Estimated by a model fitted to DFT

Within ML-DFT-HSE06, the iron-magnesium pair (Feᵢ–Mg_Si) in beta-Si₃N₄ (remark: shallow levels aren't counted) is found to have a charge-state transition level (0/-1) referenced to the VBM of 1.98 eV. The tantalum-barium pair (TaZr–BaZr) in m-ZrO₂ was studied in ML-estimated DFT-HSE06 (remark: shallow levels aren't counted), where its charge-state transition level (-1/-2) referenced to the VBM equals 4.94 eV.